Machine-learning estimates, not calculations

- SrO2(001) covered by Ca2Ge(001): ML-r²SCAN+rVV10 work of separation 1.5 J/m²